Note: every value here is a machine-learned estimate of the named method's result; none was calculated or measured. Some random noise has been added.

What does estimated HSE06 give for the complex binding energy (sum of the two neutral formation energies minus that of the neutral pair) of the vanadium-on-Si substitution and the Na_Si substitutional defect side by side in silicon? 2.9 eV.
Here the relaxed separation work for the interface between Mo(110) and W2C(111) (ζ-Fe2N structure) containing 6.1 O atoms per square nanometre (remark: this method has passed no lab check, and failed one on pairs that react) is given by estimated r2SCAN+rVV10 as 2.96 J/m2.
For the Ag(111)/ζ-Fe2N-type W2C(101) boundary decorated with B at 14.1 atoms per nm² (remark: not checked against measurements), estimated r2SCAN gives the interfacial work of separation (both surfaces relaxed, impurity retained by the one that binds it more strongly) as about 1.3 J/m2.
In estimated HSE06, the binding energy (neutral pair relative to its separate neutral parts, positive if bound) associated with a pair of adjacent defects in Sc2O3 comprising S at a site normally held by O and vanadium at a site normally held by Sc is 0.3 eV.
Turning to a pair of adjacent defects in silicon comprising Zr at an interstitial site and an extra Nb atom between lattice sites, the estimated HSE06 binding energy (energy released when two neutral defects form a neutral pair) amounts to 1.3 eV.
Checked the estimated HSE06 binding energy of the added interstitial for one W atom in an interstitial position held at a monovacancy with four Sb substituted in its first shell in Si (Fd-3m) (remark: all defects neutral) and got 1.10 eV.
The predicted capture energy (drop in energy on adding one neutral interstitial to the neutral cluster) for Ge (Fd-3m) containing interstitial Pd attached to the vacancy-centred TeV cluster, using estimated HSE06, is 2.6 eV.
We report the estimated r2SCAN relaxed interfacial work of separation for a layer of Cr(110) on a substrate of Y2O3(110) (bixbyite structure) with O impurities at 5.1e14 cm⁻² sandwiched between them (remark: not checked against measurements) as about 1.2 J/m2.
At the estimated r2SCAN level, the relaxed separation energy per unit area for an interface holding Al at a coverage of 0.20 ML between Sn(100) and Si-ended Ti3SiC2(0001) (312 MAX structure) (remark: not checked against measurements) is 0.7 J/m2.
This section concerns the Sr(001)/Ti-ended aluminium diboride-type TiB2(0001) boundary decorated with 11.7 atoms/nm² of N (remark: not checked against measurements), whose relaxed separation energy per unit area in estimated r2SCAN is 2.5 J/m2.
We consider the Mo-on-Ge substitution next to the Zr-on-Ge substitution in germanium, for which the estimated HSE06 binding energy (energy released when two neutral defects form a neutral pair) is about 1.8 eV.
